crystal & theory & remark & predicted Tauc-plot optical bandgap [eV] \\
\hline
amorphous Te0.47Ge0.36S0.17 & ML-r2SCAN with HSE06's shift & a learned potential made the glass; this method failed a lab check & 0.6 \\